Ta substituting for Hf (Ta(Hf)) in Hf2N2Se (P63/mmc, hexagonal) was studied in ML-HSE06 (remark: further charges may be stable), where its charge-state transition level (+/0) referenced to the VBM equals 1.5 eV.
La on Ca's site in Ca3La2Nd4O12 (P212121) was studied in ML-r²SCAN with HSE06 band edges (remark: further charges may be stable; 4f levels left out), where its charge-state transition level (+/0) referenced to the VBM equals 4.8 eV.
the PbZr0.5Sn0.5O3/CaHfO3 heterojunction, coherently strained to (001)-oriented Ca0.5Pb0.5HfO3 was studied in an ML model of a dielectric-dependent hybrid + spin-orbit coupling (remark: this method failed a lab check), where its VBM of PbZr0.5Sn0.5O3 relative to CaHfO3 equals 0.9 eV.
Within ML-r2SCAN, the (1 0 0) surface plane of ScCuAuAl (F-43m, cubic) is found to have a surface energy per unit area of 1.6 J m⁻².
BaAuZnGe2 (I-4m2) was studied in ML-r2SCAN, where its bulk modulus K equals 67 GPa.
Within ML-r²SCAN+rVV10, Rh(111) on top of TaSi2(11−21) (remark: this method failed a lab check) is found to have a reversible work per unit area to separate the interface into two free surfaces of 5.1 J m⁻².
Within ML-r²SCAN+U and HSE06, Ti3NF5 (C2/m, monoclinic) is found to have a static relative permittivity of 11.
Within ML-r²SCAN+rVV10, KVSi2W2Se (Imma, orthorhombic) is found to have a bulk modulus K of 65 GPa.
Within ML-r2SCAN, Na3Ge5TaO14 (P321, trigonal) is found to have an estimated band gap of 4.1 eV.
Cu2GaSe2S (Cc, monoclinic) was studied in ML-r2SCAN, where its estimated band gap equals 0.0 eV.
The Cu_Sr + Sr_Cu antisite pair in CuSr3IrO6 (C2/c, monoclinic) (charge: 0) was studied in ML-r2SCAN, where its energy cost of swapping two nearby atoms equals 2.3 eV.
Within ML-r²SCAN+rVV10 with HSE06 band edges, S on P's site in AgP15 (P-1) (in the growth that favours it most) (remark: further charges may be stable) is found to have a defect formation energy at mid-gap of 0.7 eV.